1. BaRbF<sub>3</sub> (space group P6<sub>3</sub>/mmc): ML-r²SCAN+U shifted to the HSE06 gap Abbe value 87